Estimates, from a fitted model

For each compound: ML-estimated Debye temperature [K]; ML-estimated Young modulus [GPa]; ML-estimated nanoindentation hardness [GPa]
Fe₂Ge is 362, 140, 4.77
HgS₀.₉₉Se₀.₀₁ is 146, 35.7, 0.78
RbHg(NO₃)Cl₂ is 150, 18.6, 0.460
P4/nmm LaFeIrO₀.₉₂F₀.₀₈ is 249, 128, 6.7
Mg₀.₁₅Cd₀.₈₅Se is 185, 41.4, 1.07
Zr₃AlC is 442, 208, 7.5
I4/mmm NaCo₂As₂ is 252, 75, 3.80
YNi₃.₉₇Ga₁.₀₃ is 377, 167, 7.2